{"compound": "amorphous Al2O3–WO3–ZnO (34.2 mol% Al2O3, 36.2 mol% WO3, 29.5 mol% ZnO)", "method": "ML-r²SCAN with HSE06's shift", "remark": "a learned potential made the glass; this method failed a lab check", "estimated Tauc gap energy E_T [eV]": 4.34}
{"compound": "amorphous Si0.86Mg0.14O0.24N1.08", "method": "ML-r²SCAN with HSE06's shift", "remark": "a learned potential made the glass; this method failed a lab check", "estimated Tauc gap energy E_T [eV]": 4.73}
{"compound": "amorphous Ge41Te17Se42 (at.%)", "method": "ML-r²SCAN with HSE06's shift", "remark": "a learned potential made the glass; this method failed a lab check", "estimated Tauc gap energy E_T [eV]": 0.87}
{"compound": "amorphous Hf66Ta26Si8 oxide", "method": "ML-r²SCAN with HSE06's shift", "remark": "a learned potential made the glass; this method failed a lab check", "estimated Tauc gap energy E_T [eV]": 5.00}
{"compound": "amorphous Zr87La13 oxynitride with 42% N", "method": "ML-r²SCAN with HSE06's shift", "remark": "a learned potential made the glass; this method failed a lab check", "estimated Tauc gap energy E_T [eV]": 3.13}
{"compound": "amorphous As61Sb6Te25Se8 (at.%)", "method": "ML-r²SCAN with HSE06's shift", "remark": "a learned potential made the glass; this method failed a lab check", "estimated Tauc gap energy E_T [eV]": 0.70}
{"compound": "amorphous Al2O3–B2O3–CaO–SiO2 (38.4 mol% Al2O3, 21.6 mol% B2O3, 20.8 mol% CaO, 19.2 mol% SiO2)", "method": "ML-r²SCAN with HSE06's shift", "remark": "a learned potential made the glass; this method failed a lab check", "estimated Tauc gap energy E_T [eV]": 6.44}
{"compound": "amorphous Ge12Sb8Te21Se59 (at.%)", "method": "ML-r²SCAN with HSE06's shift", "remark": "a learned potential made the glass; this method failed a lab check", "estimated Tauc gap energy E_T [eV]": 1.18}
{"compound": "amorphous Hf46Zr36N18 oxynitride with 15% N", "method": "ML-r²SCAN with HSE06's shift", "remark": "a learned potential made the glass; this method failed a lab check", "estimated Tauc gap energy E_T [eV]": 3.76}
{"compound": "amorphous B51Si27Al22 oxynitride with 21% N", "method": "ML-r²SCAN with HSE06's shift", "remark": "a learned potential made the glass; this method failed a lab check", "estimated Tauc gap energy E_T [eV]": 5.72}
{"compound": "amorphous Ti78Pb22 oxide", "method": "ML-r²SCAN with HSE06's shift", "remark": "a learned potential made the glass; this method failed a lab check", "estimated Tauc gap energy E_T [eV]": 3.70}
{"compound": "amorphous Ge35Te52S13 (at.%)", "method": "ML-r²SCAN with HSE06's shift", "remark": "a learned potential made the glass; this method failed a lab check", "estimated Tauc gap energy E_T [eV]": 0.57}